Surrogate-model predictions

At the ML-predicted r2SCAN+rVV10 level, the I4/m Nb21S8 (100)/I4/mmm ZrH2 (101) interface shows an interface separation energy of 2.4 J m⁻².

At the ML-predicted r2SCAN+rVV10 level, the P-43n Ag3PO4 (110)/Fm-3m LiBr (100) interface shows an interface separation energy of 0.6 J m⁻².